All results below come from a machine-learned surrogate that estimates what the named method would give; none is a calculation or measurement. Some random noise has been added.

ML-predicted DFT-HSE06 puts the binding energy (positive if they attract) (between neutral defects) for an Al–Hf defect pair (Al_i–Hf_i) in zinc-blende ZnS at 1.6 eV.
With exchange and correlation described by ML-predicted DFT-r2SCAN, the interfacial segregation energy (energy at the preferred interface site, taking the semiconductor interior as zero) for the Na/SiGe (110) heterointerface hosting interstitial Mo (remark: an idealized interface) is -0.96 eV.
Checked the ML-predicted r²SCAN+rVV10 work of separation for the Ba (110)/VC (110) (rock salt type) junction incorporating 1.3e15 atoms/cm² of P (remark: this method has passed no lab check, and failed one on pairs that react) and got 1.0 J/m2.
Modelling the Be-on-Si substitution at the plane of contact between TaB2 (AlB2 type) and Si (100) (remark: an idealized interface) with ML-predicted DFT-r2SCAN, one finds that the interfacial segregation energy is about -1.0 eV.
For the association energy (positive means attraction) for neutral pair from neutral constituents for a Ti–Cl defect pair (Ti_i–Cl_i) in tungstenite (WS2) (P6_3/mmc), the ML-predicted DFT-HSE06 value is 2.2 eV.
